* IrGa<sub>2</sub>TeO<sub>8</sub> (space group Cmmm, #65): ML-r2SCAN+U total magnon bandwidth W<sub>mag</sub> 28 meV
* Ni<sub>7</sub>Mn<sub>5</sub>O<sub>12</sub> (space group P3m1, #156): ML-r2SCAN+U shifted to the HSE06 gap photon energy at which the direct absorption coefficient reaches 1 μm⁻¹ 3.05 eV